Neural-network predictions (not calculations)

Pt$_2$Mg$_4$O$_9$ in P$\bar{3}$c1, V$_{\mathrm{O}}$ by ML-r²SCAN with HSE06 band edges (remark: further charges may be stable) → charge-state transition level (+/0) referenced to the VBM 0.65 eV
C$_4$H$_6$CuO$_6$ in P2$_1$/c by ML-r²SCAN and r²SCAN+rVV10 → static dielectric constant ε$_0$ 4.48